Output of a DFT surrogate for possibly hypothetical materials (not calculations)

compound  space group  functional  enthalpy of formation [eV atom⁻¹]
La8Ta24InSi4Sn3  P-4m2  ML-DFT (r2SCAN)  -0.21
monoclinic Al2V2ZnRuAu  C2  ML-DFT (r2SCAN)  -0.38
tetragonal CaLaN4  I41/amd  ML-DFT (r2SCAN)  -0.83
orthorhombic Y2Mg4IrPt  Cmc21  ML-DFT (r2SCAN)  -0.63
triclinic AcLaSeO2  P-1  ML-r2SCAN+rVV10  -3.40
tetragonal RaSiN2  I-42d  ML-DFT (r2SCAN)  -1.10
monoclinic Na4Ni3In8  C2/m  ML-r2SCAN+rVV10  -0.15
monoclinic Ca2Co5Hg3As5F5  Pm  ML-r2SCAN+rVV10  -1.35
orthorhombic HfNbS  Pnma  ML-hybrid DFT (HSE06)  -1.01
cubic ordered Sr1.5Ca1.5CdTe2S2  P-43m  ML-DFT (r2SCAN)  -1.76
tetragonal Ca4MgNiSi2  I4/mcm  ML-DFT (r2SCAN)  -0.37
tetragonal K2BaNp2Se7  I4/mmm  ML-r2SCAN+rVV10  -1.56